Estimated by a model fitted to DFT

{"compound": "wurtzite ZnO", "space_group": "P63mc", "system": "Ga on the Zn site beside B substituting for Zn", "method": "ML-predicted HSE06", "binding energy of the pair in charge state +2 [eV]": -0.47}
{"compound": "diamond-cubic Ge", "space_group": "Fd-3m", "system": "extra, interstitial Cu atom paired with an extra, interstitial Li atom", "method": "surrogate HSE06", "defect-pair binding energy for Cu_i(+1) + Li_i(+1) → Cu_i–Li_i(+2) [eV]": -0.13}
{"compound": "alpha-quartz SiO2", "space_group": "P3221", "system": "Ag_Si-As_Si complex", "method": "ML-HSE06", "fixed-charge binding energy for Ag_Si(-1) + As_Si(+1) → Ag_Si–As_Si(0) [eV]": 1.67}
{"compound": "sphalerite (ZnS)", "system": "Be occupying one Zn site in the first coordination shell of a single Ag atom replacing Zn", "method": "ML-HSE06", "binding energy of the neutral pair [eV]": 0.26}